Compound	Symmetry	Method	Optical anisotropy Δn in the long-wavelength limit
Br4La3O4Pu	#25	ML-r²SCAN shifted to the HSE06 gap	0.050